# A fitted model's guesses

When a film of P3_121 BeF2(10-10) on P6_3/mcm Ti5Si3(0001) is calculated with ML-r2SCAN+rVV10 (remark: this method failed a lab check), the interface separation energy is 1.9 J m-2. We ran ML-r²SCAN on Rb2MgHI3 (space group Immm) and found that its effective mass of a hole (m*h) is 1.9 m_e. When the interface between TaGe2 and CdSe(000-1) is calculated with ML-r²SCAN, the γ_int is 1.1 J m-2. When the (010) surface of H4B2O4 (space group P21/c) is calculated with ML-r²SCAN, the specific surface energy is 0.2 J m-2. We ran ML-r²SCAN on tetragonal Hf1 Pt2 Ru1 (space group P4/mmm, #123) and found that its rigidity modulus is 139 GPa. When non-crystalline La0.34S0.32Ge0.25Si0.09 is calculated with ML-r2SCAN with HSE06's shift (remark: a learned potential made the glass; this method failed a lab check), the estimated Tauc gap is 1.9 eV. We ran ML-r²SCAN on trigonal Cu7 Fr1 Ir1 Ti3 (space group P-3, #147) and found that its formation energy is -0.1 eV per atom. We ran ML-r²SCAN on the (1 0 2) surface of monoclinic Co1 Ge1 Na1 O4 (space group P2/m, #10) and found that its specific surface energy is 1.0 J m-2.